Neural-network predictions for real and hypothetical materials

Crystal, Space group, Theory, Bulk/shear modulus ratio
Mg5IrRh4, P4/mmm, ML-r2SCAN, 1.96
Sc2CoAuSn4 intermetallic, Amm2, ML-r2SCAN, 3.13
ScGaSb2, Pmm2, ML-r2SCAN, 1.99
Mg4Cu2O7, P21/c, ML-r2SCAN, 1.71
ScHf2Ru intermetallic, Immm, ML-r2SCAN, 1.70
Ni2Cu3Sn intermetallic, Fmmm, ML-r2SCAN, 3.29
Al2TaRh9, P4/mmm, ML-r2SCAN, 2.06
CrMn2S (chromium manganese sulfide), Fm-3m, ML-r2SCAN, 1.95
ScPd4Au5, P-1, ML-r2SCAN, 3.58
LaNiZn intermetallic, P-62m, ML-r2SCAN, 2.96
Y3Bi3Pt8 intermetallic, R3, ML-r2SCAN, 4.63
Ti5Ni4Ga, P4/mmm, ML-r2SCAN, 2.89